Estimates from a network trained on simulations (not first-principles results).

When Ta3Nb5Fe2Ir5Rh5 (Pm) is calculated with ML-r²SCAN, the formation energy is -0.54 eV/atom.
When CrSnSe2 (C2/m) is calculated with ML-r²SCAN, the formation energy is -0.55 eV/atom.
When WPdGe (Pnma) is calculated with ML-r²SCAN, the formation energy is 0.00 eV/atom.
When Zn2AgGa2 (C2/m) is calculated with ML-r²SCAN, the formation energy is 0.07 eV/atom.
We ran ML-r2SCANh on BiCu2Mg28LaO32 (Cmmm) and found that its formation energy is -2.73 eV/atom.
When CaMgMnTi3O8 (R3m) is calculated with ML-r²SCAN, the formation energy is -3.01 eV/atom.
When YW2 (Fd-3m) is calculated with ML-r²SCAN, the formation energy is 0.15 eV/atom.
We ran ML-PBE0 on Sc15CoO16(O2)8 (Cm) and found that its formation energy is -2.90 eV/atom.